Zr4C2N (C2/m), neutral N vacancy | ML-DFT (r2SCAN) | vacancy-induced change in total magnetic moment: 0.00 μ_B
Al2Rh6B (Fm-3m, cubic), neutral Al-site vacancy (V_Al) | ML-DFT (r2SCAN) | vacancy-induced change in total magnetic moment: 0.01 μ_B
CoMoN2 (P6_3/mmc, hexagonal), neutral N-site vacancy (V_N) | ML-DFT (r2SCAN) | vacancy-induced change in total magnetic moment: 0.10 μ_B
Sc2Ir (P-3m1, trigonal), neutral Ir-site vacancy (V_Ir) | ML-DFT (r2SCAN) | vacancy-induced change in total magnetic moment: 0.01 μ_B